These calculated values have been blurred a little, so none is exact

compound	system	functional	remark	ε(3+/2+) − E_v [eV]
baddeleyite-type HfO₂	Ta-N pair (Ta_Hf–Nᵢ)	approximate HSE06	Ta_Hf–N_i can rearrange into a lower defect	1.94